A fitted model's guesses for materials that may not exist.

amorphous Si–P–Al–O (24.7 at.% Si, 5.3 at.% P, 3 at.% Al and 67.1 at.% O) / ML-r²SCAN+rVV10 (remark: a learned potential made the glass) / mean coordination of the cations: 4.0
a-Al0.69La0.21Zr0.1O1.55 / ML-r²SCAN+rVV10 (remark: a learned potential made the glass) / mean coordination of the cations: 5.2
amorphous La53Ge26Hf21 oxide / ML-r²SCAN+rVV10 (remark: a learned potential made the glass) / mean coordination of the cations: 6.2
a-Ti0.38Zr0.25Hf0.23La0.14O1.93 / ML-r²SCAN+rVV10 (remark: a learned potential made the glass) / mean coordination of the cations: 6.3
amorphous Al oxynitride with 15% N / ML-r²SCAN+rVV10 (remark: a learned potential made the glass) / mean coordination of the cations: 4.4
a-Ti0.53Te0.32La0.15O1.925 / ML-r²SCAN+rVV10 (remark: a learned potential made the glass) / mean coordination of the cations: 5.4
a-SiAlOxNy (Si:Al = 62:38, O:N = 68:32) / ML-r²SCAN+rVV10 (remark: a learned potential made the glass) / mean coordination of the cations: 4.1
a-Sn0.86Ba0.14O1.86 / ML-r²SCAN+rVV10 (remark: a learned potential made the glass) / mean coordination of the cations: 6.0
a-Si0.5La0.27Zr0.23O1.865 / ML-r²SCAN+rVV10 (remark: a learned potential made the glass) / mean coordination of the cations: 5.4
a-Zr0.71Si0.25Ti0.04O2 / ML-r²SCAN+rVV10 (remark: a learned potential made the glass) / mean coordination of the cations: 5.8
a-Sn0.58Ge0.18In0.15Zn0.09O1.835 / ML-r²SCAN+rVV10 (remark: a learned potential made the glass) / mean coordination of the cations: 5.5
a-HfLaAlOxNy (Hf:La:Al = 43:31:26, O:N = 50:50) / ML-r²SCAN+rVV10 (remark: a learned potential made the glass) / mean coordination of the cations: 5.4
a-Hf0.66Y0.18Zr0.16O1.91 / ML-r²SCAN+rVV10 (remark: a learned potential made the glass) / mean coordination of the cations: 6.5
a-Zr0.73La0.16Y0.07Al0.04O1.865 / ML-r²SCAN+rVV10 (remark: a learned potential made the glass) / mean coordination of the cations: 6.5
amorphous Ta47Zr31Ba22 oxide / ML-r²SCAN+rVV10 (remark: a learned potential made the glass) / mean coordination of the cations: 6.5
amorphous Zn–In–O (39.8 at.% Zn, 8.2 at.% In and 52 at.% O) / ML-r²SCAN+rVV10 (remark: a learned potential made the glass) / mean coordination of the cations: 4.3